Output of a DFT surrogate for known or invented materials (not first-principles results)

When Mo2AcMgO8 (I-4) is calculated with ML-r2SCAN+U, the E(next same-spin CB) − E(lowest CB) is 0.09 eV. We ran ML-r2SCAN+rVV10 on AgCr7H8Br4Cl12 (P-1) and found that its E(next same-spin CB) − E(lowest CB) is 0.05 eV. When Fe2FrCl7 (P2_1/m) is calculated with ML-r2SCAN+U+rVV10, the E(next same-spin CB) − E(lowest CB) is 0.00 eV. We ran ML-r2SCAN+U on Ag6Fe14Y3O28 (C2/c) and found that its E(next same-spin CB) − E(lowest CB) is 0.01 eV. When Cr3La2Ac9Ba2Se5O18 (P2_1/c) is calculated with ML-r2SCAN, the E(next same-spin CB) − E(lowest CB) is 0.03 eV. When MoTiPb2O6 (I4/mmm) is calculated with ML-r2SCAN+U, the E(next same-spin CB) − E(lowest CB) is 0.40 eV. We ran ML-r2SCAN on HfCrKSe4 (Cm) and found that its E(next same-spin CB) − E(lowest CB) is 0.08 eV. When Ni11Ca2O13 (Immm) is calculated with ML-r2SCAN+U, the E(next same-spin CB) − E(lowest CB) is 0.11 eV. When CoMg2Cl6 (P-31m) is calculated with ML-r2SCAN+U+rVV10, the E(next same-spin CB) − E(lowest CB) is 0.70 eV. When Re2In3NCl10 (I4/mmm) is calculated with ML-r2SCAN+rVV10, the E(next same-spin CB) − E(lowest CB) is 0.03 eV. We ran ML-r2SCAN+U on VSeF3 (P2_1/c) and found that its E(next same-spin CB) − E(lowest CB) is 0.01 eV. We ran ML-r2SCAN+U on CrSr3SbO7 (I4mm) and found that its E(next same-spin CB) − E(lowest CB) is 1.00 eV. We ran ML-r2SCAN+U on NiLu2O4 (I4_1/a) and found that its E(next same-spin CB) − E(lowest CB) is 0.20 eV. When CaPu3SiAg2O14 (P-3) is calculated with ML-r2SCAN, the E(next same-spin CB) − E(lowest CB) is 0.03 eV. When Mo31PO48 (R3) is calculated with ML-r2SCAN+U, the E(next same-spin CB) − E(lowest CB) is 0.02 eV. We ran ML-r2SCAN+U on In3Cr2TiSb6O24 (P1) and found that its E(next same-spin CB) − E(lowest CB) is 0.85 eV.